These calculated values have been blurred a little, so none is exact.

Our approximate r2SCAN+rVV10 with HSE06 band edges estimate of the valence offset (film less substrate) for the hexagonal CdSe(11-20)/cubic BeS(110) heterojunction is about 0.51 eV.
The table lists the approximate r2SCAN+rVV10 with HSE06 band edges valence offset (film less substrate) for Cmc21 Ag2GeS3(100) on F-43m AlP(110) as 0.1 eV.
According to approximate r2SCAN+rVV10 with HSE06 band edges, the valence offset (film less substrate) for the rhombohedral GeSb2Te4(0001)/hexagonal MoS2(0001) heterojunction equals 1.0 eV.
Turning to the rhombohedral Ba3Nb2O8(01-12)/cubic Ba2MgWO6(110) heterojunction, the approximate r2SCAN+rVV10 with HSE06 band edges valence offset (film less substrate) amounts to -0.50 eV.
Approximate r2SCAN+rVV10 with HSE06 band edges predicts the valence offset (film less substrate) for the tetragonal AlInAs2(100) [zincblende (110)]/orthorhombic BaTiO3(100) heterojunction to be 2.72 eV.
Property: valence offset (film less substrate); system: the rhombohedral NaHoS2(10-14)/tetragonal BaO2(001) heterojunction (remark: 4f levels left out); approximate r2SCAN+rVV10 with HSE06 band edges value: about 1.46 eV.
With the approximate r2SCAN+rVV10 with HSE06 band edges functional, the valence offset (film less substrate) for R3m Sb2TeSe2(0001) on P21 HfZrO4(001) [ferroelectric hafnia (100)] works out to 3.11 eV.
In the case of the cubic LaAlO3(110)/cubic RbHgF3(110) heterojunction, the valence offset (film less substrate) from approximate r2SCAN+rVV10 with HSE06 band edges is about 1.0 eV.
Within approximate r2SCAN+rVV10 with HSE06 band edges, the valence offset (film less substrate) for the cubic ZnSe(100)/tetragonal HfO2(001) heterojunction comes to about 3.86 eV.
The approximate r2SCAN+rVV10 with HSE06 band edges data give the valence offset (film less substrate) for Pnma P2O5(100) on P213 RuSi(100) as -6.6 eV.
Going by approximate r2SCAN+rVV10 with HSE06 band edges, the valence offset (film less substrate) for the cubic Rb2Se(110)/monoclinic Ga2O3(100) heterojunction should be about 1.9 eV.
